These calculated values have been blurred a little, so none is exact

cubic Y2O3, complex formed by a substitutional Zr impurity at the Y site and H in an interstitial position | approximate HSE06 | transition level above valence band (0/-1): 4.96 eV
o-HfO2 (space group #29), complex formed by a substitutional C impurity at the O site and a substitutional Sr impurity at the Hf site | approximate HSE06 | transition level above valence band (+1/0): 3.1 eV
In2O3 (space group #206), Ru hopping between interstitial positions, bixbyite, q=+4, unpaired electrons: 2 | approximate r2SCAN (remark: The lowest form's or the saddle's largest moves, in the smaller cell and then in HSE06, add up to over 0.8 Å, so HSE06's value is less sure) | migration barrier (in all three dimensions): 1.81 eV
4H-SiC (space group #186), complex formed by Si on the C site and F in an interstitial position | approximate HSE06 | binding energy (positive if they attract) (Si_C(0) + F_i(-1) → Si_C–F_i(-1)): -0.08 eV
InGaZnO4 (space group P2/m), Zn on Ga's site next to a vacancy of In, an ordered alloy | approximate HSE06 (remark: the host may rearrange around Zn_Ga–v_In(-1); Zn_Ga–v_In can rearrange into a lower defect) | transition level below conduction band (-1/-3): 1.54 eV
GaSb-I, complex formed by a substitutional Be impurity at the Ga site and a Sb monovacancy | approximate HSE06 (remark: v_Sb can rearrange into a lower defect) | binding energy (positive if they attract) (Fermi level at the valence band's top): 1.01 eV
zinc-blende GaP (space group F-43m), S on P's site next to S on P's site | approximate HSE06 (remark: the host may rearrange around S_P–S_P(0)) | transition level above valence band (+2/0): 1.6 eV
ordered Hf0.5Zr0.5O2 (space group #7), complex formed by a substitutional Ga impurity at the Hf site and a substitutional Si impurity at the Hf site, chemically ordered alloy | approximate HSE06 (remark: the host may rearrange around Ga_Hf–Si_Hf(+1)) | transition level above valence band (+1/0): 0.52 eV
Si (space group #227), Au hopping between interstitial positions, diamond-cubic, q=+1 | approximate r2SCAN | migration barrier (in all three dimensions): 0.1 eV
α-quartz SiO2, complex formed by a substitutional C impurity at the Si site and Na in an interstitial position | approximate HSE06 (remark: the host may rearrange around C_Si–Na_i(-1); C_Si–Na_i can rearrange into a lower defect) | transition level above valence band (0/-1): 5.64 eV
zinc-blende GaAs, complex formed by a substitutional O impurity at the As site and a substitutional Si impurity at the As site | approximate HSE06 (remark: the host may rearrange around O_As–Si_As(-2)) | transition level above valence band (0/-2): 1.34 eV
h-BN (space group #194), complex formed by a substitutional C impurity at the B site and a substitutional C impurity at the N site | approximate HSE06 | transition level above valence band (0/-1): 5.23 eV
β-Si3N4, complex formed by a substitutional O impurity at the N site and a Si monovacancy | approximate HSE06 (remark: the host may rearrange around O_N–v_Si(0); the host may rearrange around O_N–v_Si(-1); O_N–v_Si can rearrange into a lower defect) | transition level above valence band (0/-1): 1.34 eV
C (space group Fd-3m), As on C's site next to N on C's site | approximate HSE06 | binding energy (positive if they attract) (Fermi level at the valence band's top): -0.2 eV
fluorite CaF2, complex formed by a substitutional La impurity at the Ca site and a F monovacancy | approximate HSE06 | transition level below conduction band (-1/-2): 0.56 eV
ZnO (space group P63mc), Be migration by the vacancy mechanism, wurtzite, on Zn's site, paired with a vacancy of Zn, charge -2 | approximate r2SCAN | migration barrier (in all three dimensions): 1.34 eV
hexagonal La2O3 (space group #164), complex formed by a substitutional Hf impurity at the La site and a substitutional Sr impurity at the La site | approximate HSE06 | transition level above valence band (0/-1): 4.99 eV
α-quartz GeO2 (space group P3121), N on O's site next to N on O's site | approximate HSE06 (remark: the host may rearrange around N_O–N_O(+2)) | transition level below conduction band (+2/+1): 4.19 eV
zinc-blende ZnSe (space group #216), selenium divacancy | approximate HSE06 | transition level above valence band (+4/+2): 0.27 eV
zinc-blende Si0.5Ge0.5 (space group #216), complex formed by a substitutional P impurity at the Si site and a Si monovacancy, chemically ordered alloy | approximate HSE06 (remark: P_Si–v_Si(-1) can rearrange into a lower defect; P_Si–v_Si can rearrange into a lower defect) | transition level above valence band (0/-1): 0.64 eV
zinc-blende InP (space group F-43m), O on P's site next to interstitial H | approximate HSE06 (remark: O_P–H_i(0) has rearranged away from the named sites) | binding energy (positive if they attract) (O_P(0) + H_i(+1) + e⁻ → O_P–H_i(0)): 1.81 eV
rhombohedral LaAlO3, complex formed by a substitutional Mg impurity at the Al site and an O monovacancy | approximate HSE06 | binding energy (positive if they attract) (Mg_Al(-1) + v_O(+1) → Mg_Al–v_O(0)): 0.06 eV
cubic Sc2O3, complex formed by a substitutional Zr impurity at the Sc site and a substitutional Zr impurity at the Sc site | approximate HSE06 | transition level above valence band (+2/0): 5.07 eV
rutile TiO2, complex formed by a substitutional Mg impurity at the Ti site and H in an interstitial position | approximate HSE06 (remark: sensitive to the host's soft mode; the host may rearrange around Mg_Ti–H_i(+2)) | binding energy (positive if they attract) (Mg_Ti(0) + H_i(+1) + h⁺ → Mg_Ti–H_i(+2)): 0.03 eV
YF3 (space group #62), Ag hopping between interstitial positions, orthorhombic, q=0, unpaired electrons: 1 | approximate r2SCAN | migration barrier (along [0 1 0]): 0.35 eV
α-Al2O3, complex formed by a substitutional Hf impurity at the Al site and a substitutional Zr impurity at the Al site | approximate HSE06 | transition level above valence band (+1/0): 5.19 eV
periclase (MgO), complex formed by a substitutional Li impurity at the Mg site and a substitutional Li impurity at the Mg site | approximate HSE06 | binding energy (positive if they attract) (Li_Mg(0) + Li_Mg(0) → Li_Mg–Li_Mg(0)): 0.45 eV
cassiterite (SnO2), complex formed by a substitutional Ga impurity at the Sn site and H in an interstitial position | approximate HSE06 | binding energy (positive if they attract) (between neutral defects): 3.77 eV
wurtzite GaN (space group #186), complex formed by a substitutional B impurity at the Ga site and a substitutional Li impurity at the Ga site | approximate HSE06 | binding energy (positive if they attract) (B_Ga(0) + Li_Ga(-2) → B_Ga–Li_Ga(-2)): -0.04 eV
zinc-blende ZnTe, complex formed by H in an interstitial position and H in an interstitial position | approximate HSE06 | binding energy (positive if they attract) (Fermi level at mid-gap): 2.47 eV
alpha-Ge, complex formed by a substitutional As atom and F in an interstitial position | approximate HSE06 | binding energy (positive if they attract) (As_Ge(+1) + F_i(-1) → As_Ge–F_i(0)): 0.71 eV
monoclinic Ga2O3, complex formed by a substitutional F impurity at the O site and a substitutional Sn impurity at the Ga site | approximate HSE06 | binding energy (positive if they attract) (between neutral defects): -0.33 eV